Estimates for ideal, clean interfaces

Q: What does ML-predicted r2SCAN+rVV10 give for the anti-CdI2-structured Nb2C(01−12)–Zn(0001) interface (remark: this method has passed no lab check, and failed one on pairs that react)?
A: The work of separation is 2.9 J/m2.

Q: What does ML-predicted r2SCAN+rVV10 give for a Pm-3n V3Sb(110)/Fd-3m LaPt2(111) junction?
A: The work of separation is 3.6 J/m2.

Q: What does ML-predicted r2SCAN+rVV10 give for I41/a CaZnF4(112) on P63mc CdSe(10-10)?
A: The work of separation is 0.5 J/m2.

Q: What does ML-predicted r2SCAN+rVV10 give for an Immm Nb3B4(001)/Pnnm NiSb2(010) junction?
A: The work of separation is 2.7 J/m2.

Task: estimate the ML-predicted r2SCAN+rVV10 result for an I4/mcm CuAl2(110)/R-3m Bi3Se4(0001) junction.
Answer: work of separation 1.3 J/m2

Task: estimate the ML-predicted r2SCAN+rVV10 result for a C2/m TaSb2(10-1)/P42/nmc ZrO2(101) junction (remark: this method failed a lab check: work of separation).
Answer: work of separation 0.4 J/m2

Task: estimate the ML-predicted r2SCAN+rVV10 result for a Fm-3m BaS(100)/P4/nmm LaOF(001) junction.
Answer: work of separation 0.7 J/m2

Q: What does ML-predicted r2SCAN+rVV10 give for a Fm-3m HfB12(110)/Cmc21 Si2N2O(110) junction (remark: this method failed a lab check: work of separation)?
A: The work of separation is 2.8 J/m2.

Q: What does ML-predicted r2SCAN+rVV10 give for I4/mcm Mo5Si3(100) on Fm-3m InTe(100)?
A: The work of separation is 2.1 J/m2.

Task: estimate the ML-predicted r2SCAN+rVV10 result for the Ti-terminated tetragonal perovskite-structured PbTiO3(100)–Ca(111) interface (remark: this method failed a lab check: a work of adhesion's change between two substrates).
Answer: work of separation 2.3 J/m2

Q: What does ML-predicted r2SCAN+rVV10 give for a Fm-3m Au(111)/Fm-3m Xe(100) junction (remark: this method failed a lab check: work of separation)?
A: The work of separation is 0.3 J/m2.

Task: estimate the ML-predicted r2SCAN+rVV10 result for a Cmc21 BaMgF4(010)/Pnma GdScO3(001) junction.
Answer: work of separation 1.3 J/m2

Task: estimate the ML-predicted r2SCAN+rVV10 result for Pnma Co2Si(100) on P42/m La2Pd2O5(100) (remark: this method failed a lab check: work of separation).
Answer: work of separation 2 J/m2

Q: What does ML-predicted r2SCAN+rVV10 give for a P4/mmm TaRu(101)/P63/mmc Zr(10-10) junction?
A: The work of separation is 4.1 J/m2.

Q: What does ML-predicted r2SCAN+rVV10 give for a Pm-3m YAg(111)/Pnma SrCaGe(100) junction (remark: this method failed a lab check: work of separation)?
A: The work of separation is 1.4 J/m2.

Task: estimate the ML-predicted r2SCAN+rVV10 result for an I4/mcm Hf2Si(001)/Pnma PbCl2(100) junction (remark: this method failed a lab check: work of separation).
Answer: work of separation 2.1 J/m2

Q: What does ML-predicted r2SCAN+rVV10 give for a P4/mmm TiAlN2(001) [rock salt (100)]/I4/mmm Rb2CaH4(001) junction (remark: this method failed a lab check: work of separation)?
A: The work of separation is 0.6 J/m2.

Task: estimate the ML-predicted r2SCAN+rVV10 result for a Pmmn RuB2(001)/P-3m1 Sc2C(10-10) junction.
Answer: work of separation 3.5 J/m2

Q: What does ML-predicted r2SCAN+rVV10 give for I4/mmm VNi3(112) on Pbcn FeAl3Si2(110)?
A: The work of separation is 4.1 J/m2.

Q: What does ML-predicted r2SCAN+rVV10 give for the TiO2(001) (anatase type)–AgMg(110) interface (remark: this method failed a lab check: a work of adhesion's change between two substrates)?
A: The work of separation is 1.3 J/m2.

Task: estimate the ML-predicted r2SCAN+rVV10 result for a R-3m PdCoO2(01-15)/P63/mmc WS2(0001) junction (remark: this method failed a lab check: work of separation).
Answer: work of separation 1 J/m2

Task: estimate the ML-predicted r2SCAN+rVV10 result for a Pm-3m LaCd(111)/Fm-3m LiF(100) junction (remark: this method failed a lab check: work of separation).
Answer: work of separation 0.4 J/m2

Task: estimate the ML-predicted r2SCAN+rVV10 result for a Fm-3m Pd(100)/Fm-3m Au(100) junction.
Answer: work of separation 3.2 J/m2

Q: What does ML-predicted r2SCAN+rVV10 give for Pnma YF3(010) on C2/m BaBiO3(10-1)?
A: The work of separation is 1 J/m2.

Q: What does ML-predicted r2SCAN+rVV10 give for I4/mmm In(001) on Pnnm CuSe2(010)?
A: The work of separation is 1.1 J/m2.

Q: What does ML-predicted r2SCAN+rVV10 give for a Fm-3m NbN(100)/P-3m1 Ag2BaS2(0001) junction (remark: this method failed a lab check: work of separation)?
A: The work of separation is 1 J/m2.

Q: What does ML-predicted r2SCAN+rVV10 give for a F-43m BP(100)/R-3m AgInO2(01-12) junction?
A: The work of separation is 2 J/m2.

Q: What does ML-predicted r2SCAN+rVV10 give for the tugarinovite-structured MoO2(010)–Pd(111) interface (remark: this method has passed no lab check, and failed one on pairs that react)?
A: The work of separation is 1.3 J/m2.

Q: What does ML-predicted r2SCAN+rVV10 give for a Fm-3m Pd(111)/P4/nmm LaCuOSe(100) junction (remark: this method failed a lab check: work of separation)?
A: The work of separation is 1.7 J/m2.

Q: What does ML-predicted r2SCAN+rVV10 give for a Fm-3m TbTe(100)/Pnma IrSi(101) junction?
A: The work of separation is 1.8 J/m2.

Q: What does ML-predicted r2SCAN+rVV10 give for a Pm-3m TbHg(111)/F-43m YPtSb(110) junction (remark: this method failed a lab check: work of separation)?
A: The work of separation is 2.1 J/m2.

Task: estimate the ML-predicted r2SCAN+rVV10 result for the ζ-Fe2N-structured W2C(101)–CuPd(110) interface (remark: this method has passed no lab check, and failed one on pairs that react).
Answer: work of separation 3.7 J/m2